Approximate values from a learned model for real and hypothetical materials (not first-principles results).

* Rb₂RhMo₃O₁₂ in R3̄m: ML-r2SCAN distance to the next conduction band of its spin 1.30 eV
* LaMn₆Zn₂Si₂O₁₇ in P1̄: ML-r2SCAN+U distance to the next conduction band of its spin 0.13 eV
* Nd₃RuO₇ in Amm2: ML-r2SCAN distance to the next conduction band of its spin 0.09 eV
* C₁₀I₂₄Cl₄CuN₄S₂ in P1̄: ML-r2SCAN+rVV10 distance to the next conduction band of its spin 0.77 eV
* KPr₂OsO₆ in P2₁/c: ML-r2SCAN distance to the next conduction band of its spin 0.01 eV
* Mg₂ScCr₃Se₈ in R3̄m: ML-r2SCAN distance to the next conduction band of its spin 0.02 eV
* SrMnF₄ in P2₁/c: ML-r2SCAN+U distance to the next conduction band of its spin 1.46 eV
* GdMg₄NbB₂O₁₁ in P1̄: ML-r2SCAN distance to the next conduction band of its spin 0.03 eV
* MnLa2O4 in Fd-3m: ML-r2SCAN+U distance to the next conduction band of its spin 0.28 eV
* Ag2Mn(NO3)4 in P21: ML-r2SCAN distance to the next conduction band of its spin 0.00 eV
* Cs₃La₂US₆ in C2/m: ML-r2SCAN+rVV10 distance to the next conduction band of its spin 0.21 eV
* Sc₂Cu₁₅B₃O₂₅ in Cm: ML-r2SCAN+U distance to the next conduction band of its spin 0.08 eV
* Sr₂NiBr₄Cl₂ in C222₁: ML-r2SCAN+U+rVV10 distance to the next conduction band of its spin 0.02 eV
* PbV₂Se₄ in P1: ML-r2SCAN distance to the next conduction band of its spin 0.09 eV
* YCr₂Fe₂Mo₄O₂₀ in C2/c: ML-r2SCAN+U distance to the next conduction band of its spin 0.00 eV
* Fe2V3As6O24Se in P1: ML-r2SCAN+U distance to the next conduction band of its spin 0.04 eV